ML-r2SCAN+rVV10 shifted to the HSE06 gap gives Cs2K2Pb7I4Cl14 [P1, triclinic] an Abbe's number of 14.